To the reader: each result here is what a machine-learned model estimates the named functional would give, not a calculation or measurement. Some random noise has been added.

The ML-predicted HSE06 result for the interstitial trapping energy of the Pt_i defect held at a vacancy with four Te on neighbouring lattice sites in diamond-cubic Ge (remark: all defects neutral) is about 0.9 eV.
Property: interstitial detachment energy (cost of moving the added interstitial far from the cluster, all species neutral); system: the defect in diamond-cubic Ge (Fd-3m) made by adding the Co_i defect to the Zn2V cluster; ML-predicted HSE06 value: 2.2 eV.
In the case of the P2V cluster in diamond-cubic Ge (Fd-3m) after capturing Pd at an interstitial site, the interstitial detachment energy (cost of moving the added interstitial far from the cluster, all species neutral) from ML-predicted HSE06 is 3.4 eV.
ML-predicted HSE06 capture energy (drop in energy on adding one neutral interstitial to the neutral cluster) for the defect in elemental silicon made by adding the Cl_i defect to a complex of one vacancy and four Se on adjoining lattice sites: 1.46 eV.
The ML-predicted HSE06 value of the binding energy (positive if they attract) (between neutral defects) for the Liᵢ-N_{Ge} complex in zinc-blende Si₀.₅Ge₀.₅ (an ordered alloy) is 1.2 eV.
ML-predicted HSE06 stepwise interstitial binding energy for W at an interstitial site added to a vacancy with three B on neighbouring lattice sites in α-Ge (remark: all defects neutral): 5.30 eV.
We report the ML-predicted HSE06 capture energy (drop in energy on adding one neutral interstitial to the neutral cluster) for N at an interstitial site added to the vacancy-dopant cluster C4V in Si-I as 2.0 eV.
